Surrogate-model predictions

1. Fd-3m HfMo2(100) on Fm-3m LiCl(100): ML-estimated r2SCAN+rVV10 (remark: this method failed a lab check: work of separation) ideal work of separation (W<sub>sep</sub>) 0.8 J/m^2
2. α-Pt<sub>2</sub>Si (112) deposited on delafossite PtCoO<sub>2</sub> (11-20): ML-estimated r2SCAN+rVV10 ideal work of separation (W<sub>sep</sub>) 2.2 J/m^2